| Formula | Symmetry | Case | Functional | Remark | Result |
|---|---|---|---|---|---|
| Hf<sub>3</sub>O<sub>2</sub> | R-3m | (10-110) surface | ML-RPBE | - | E<sub>ads</sub>(O) from RPBE -3.01 eV |
| MgWRh<sub>2</sub> | I4/mmm | (001) surface | ML-RPBE | - | E<sub>ads</sub>(H) from RPBE -0.47 eV |
| Fr4Tl2SbP2Cl15 | I4mm | - | ML-r2SCAN+rVV10 | - | electron effective mass m* 0.87 m_e |
| R-3c Al2O3(0001) on Cmc21 K2S3(110) | - | - | ML-r2SCAN+rVV10 | this method failed a lab check | work of separation 0.80 J/m2 |
| gallium-arsenic-selenium glass (18 at.% Ga, 39 at.% As and 43 at.% Se) | - | - | ML-r2SCAN+rVV10 | a learned potential made the glass | elastic modulus (E) 26.2 GPa |
| Ti<sub>6</sub>V<sub>3</sub>Mo<sub>4</sub>Rh<sub>2</sub> | P312 | - | ML-r2SCAN+rVV10, from the Fermi surface | - | average plasma frequency 3.36 eV |
| Ba<sub>4</sub>TiO<sub>6</sub> | R-3c | Ti–Ba antisite pair, charge: 0 | ML-r2SCAN | - | energy cost of swapping two nearby atoms 3.47 eV |
| amorphous Sb9Si9Se70Te12 | - | - | ML-r2SCAN+rVV10 | a learned potential made the glass | energy of formation from the elements -0.10 eV/atom |
| GaN covered by a-Al<sub>0.9</sub>Y<sub>0.1</sub>O<sub>1.29</sub>N<sub>0.14</sub> | - | - | ML-r2SCAN with hybrid band edges | a learned potential made the glass; this method failed a lab check | ΔE<sub>c</sub> (insulator relative to the semiconductor) 2.22 eV |
| Sc<sub>5</sub>Ga<sub>3</sub> | I4/mcm | (101) surface | ML-r2SCAN | - | fluorine adsorption energy calculated with the r²SCAN functional -3.38 eV |
| TiN (001) on a NaCl (001) (rock salt type) substrate | - | - | ML-r2SCAN+rVV10 | this method failed a lab check | work of separation 0.30 J/m2 |
| amorphous Al56Ta44 oxide | - | - | ML-r2SCAN+rVV10 | a learned potential made the glass | density ρ 5.74 g/cm3 |
| Na<sub>2</sub>TeO<sub>4</sub> | Pbcn | - | ML-r2SCAN+rVV10 | - | estimated band gap E<sub>g</sub> 2.75 eV |
| Fe<sub>2</sub>CoNi | Pmmn | - | ML-r2SCAN | - | Drude plasma energy ħΩ_p 6.12 eV |
| In<sub>27.7</sub>Ge<sub>5.7</sub>Hf<sub>2.3</sub>Sn<sub>2.3</sub>O<sub>62</sub> glass | - | - | ML-r2SCAN+rVV10 | a learned potential made the glass | density ρ 6.70 g/cm3 |
| Ba<sub>3</sub>Ca<sub>2</sub>Mg<sub>15</sub>Ti<sub>5</sub>N<sub>20</sub> | Pmm2 | Gd<sub>Mg</sub> | ML-HSE06 | further charges may be stable; 4f levels left out | transition level ε(0/+) measured from the VBM 2.68 eV |